Estimated by a model fitted to DFT

a PtSb(10-11) (P63/mmc)/TiAl(110) (P4/mmm) stack was studied in surrogate r2SCAN+rVV10, where its ideal work of separation equals 3.21 J m-2.
a SrNbO3(100) (Pnma)/LaMg(110) (Pm-3m) stack was studied in surrogate r2SCAN+rVV10, where its ideal work of separation equals 2.34 J m-2.
a Sr2ZnN2(110) (I4/mmm)/BaO(100) (Fm-3m) stack was studied in surrogate r2SCAN+rVV10, where its ideal work of separation equals 0.59 J m-2.
Within surrogate r2SCAN+rVV10, a HgCdO2(11-1) (C2/m)/BeSiN2(010) (Pna21) stack is found to have an ideal work of separation of 2.13 J m-2.
a TiC(100) (Fm-3m)/Ba2OTe(001) (P4/nmm) stack was studied in surrogate r2SCAN+rVV10 (remark: this method failed a lab check: work of separation), where its ideal work of separation equals 0.51 J m-2.
a TiRu(100) (Pm-3m)/TiSb2(101) (I4/mcm) stack was studied in surrogate r2SCAN+rVV10, where its ideal work of separation equals 3.43 J m-2.
Pt(001) deposited on Al-ended aluminium diboride-type AlB2(0001) was studied in surrogate r2SCAN+rVV10 (remark: this method has passed no lab check, and failed one on pairs that react), where its ideal work of separation equals 5.86 J m-2.
a SnO2(100) (P42/mnm)/InGaP2(112) (P-4m2) [zincblende (110)] stack was studied in surrogate r2SCAN+rVV10, where its ideal work of separation equals 1.25 J m-2.
a FeSn(10-10) (P6/mmm)/AuZn(111) (Pm-3m) stack was studied in surrogate r2SCAN+rVV10, where its ideal work of separation equals 2.03 J m-2.
Within surrogate r2SCAN+rVV10, a MgAu(100) (Pm-3m)/Al(110) (Fm-3m) stack is found to have an ideal work of separation of 2.34 J m-2.
Pm-3m HfRu(110) on P-4m2 HgCdTe2(001) [zincblende (100)] was studied in surrogate r2SCAN+rVV10 (remark: this method failed a lab check: work of separation), where its ideal work of separation equals 1.76 J m-2.
R-3m SrCN2(01-12) on R-3m RbSmO2(10-14) was studied in surrogate r2SCAN+rVV10, where its ideal work of separation equals 0.67 J m-2.
Within surrogate r2SCAN+rVV10, an InP(100) (F-43m)/InAs(100) (F-43m) stack is found to have an ideal work of separation of 3.15 J m-2.
a ThRh3(100) (Pm-3m)/ZnGa2Te4(100) (I-4) stack was studied in surrogate r2SCAN+rVV10 (remark: this method failed a lab check: work of separation), where its ideal work of separation equals 2.75 J m-2.
a Cu(100) (Fm-3m)/MgTe2O5(001) (Pbcn) stack was studied in surrogate r2SCAN+rVV10 (remark: this method failed a lab check: work of separation), where its ideal work of separation equals 0.58 J m-2.
Within surrogate r2SCAN+rVV10, a ThRh3(111) (Pm-3m)/Pt(111) (Fm-3m) stack is found to have an ideal work of separation of 4.03 J m-2.